Properties predicted by machine learning (not calculations)

Ba2 Ga4 O24 Ti9 W1 [C2/c, No. 15] was studied in ML-r2SCAN+U, where its hole mass equals 11 m₀. Within ML-r2SCAN+rVV10, H7 S1 Y3 [P3m1, No. 156] is found to have a hole mass of 0.5 m₀. Within ML-r2SCAN with HSE06's shift, melt-quenched amorphous Ca$_{34.7}$Mg$_{9.8}$Al$_{4.4}$O$_{51.1}$ (remark: a learned potential made the glass; this method failed a lab check) is found to have an estimated optical band gap E$_g$ from the Tauc plot of 4.5 eV. Within ML-DFT (r2SCAN), the (100) surface of CaAuN [P42/mmc] is found to have a vacuum work function of 3.2 eV. A (311)-oriented surface of Cu7 Ir7 Mo2 Re1 Rh7 Si8 [Fm$\bar{3}$m, No. 225] was studied in ML-DFT (r2SCAN), where its vacuum work function equals 4.8 eV. Within ML-DFT (r2SCAN), a neutral Vac$_\text{Cu}$ center in Au1 Cu2 O2 Sc2 Zn1 [P$\bar{4}$m2, No. 115] (Cu-rich conditions) is found to have a defect formation enthalpy ΔH$_f$ of 0.0 eV. Within ML-hybrid DFT (HSE06), Br on Se's site in Tl2LaPuSe4 [P2/m] (remark: further charges may be stable) is found to have a (+/0) charge transition level above the VBM of 1.5 eV. Within ML-r2SCAN+rVV10, amorphous Ni77La23 oxide (remark: a learned potential made the glass) is found to have a density of 6.1 g/cm^3. melt-quenched amorphous Si$_{28.8}$La$_{4.5}$Y$_1$O$_{65.8}$ was studied in an ML model of a learned potential, where its density equals 2.8 g/cm^3. La5Si3 on AlGaN2(10-10) was studied in ML-DFT (r2SCAN), where its interface energy equals 0.2 J/m2. A (001)-oriented surface of In1 Sb2 Ti5 [I4/mcm, No. 140] was studied in ML-DFT (r2SCAN), where its E$_{surf}$ equals 1.5 J/m2. Within ML-r2SCAN+rVV10, K4 S1 Se8 Sn1 [P42$_1$2, No. 90] is found to have a CBM effective mass of 0.7 m₀. Cu3 Ge1 Sn1 [P2$_1$/m, No. 11] was studied in ML-DFT (r2SCAN), where its E$_{form}$ equals 0.1 eV/atom. a hexagonal TaSi$_2$(0001)/cubic MnSe(100) stack was studied in ML-r2SCAN+rVV10 (remark: this method failed a lab check), where its separation work equals 1.5 J/m2. amorphous Hf52Ta33Nb15 oxide was studied in ML-r2SCAN+rVV10 (remark: a learned potential made the glass), where its density equals 8.0 g/cm^3. Within ML-RPBE, a (001)-oriented surface of La5 Pd4 [C2/m, No. 12] is found to have a RPBE-calculated carbon adsorption energy ΔE_C* of 2.5 eV.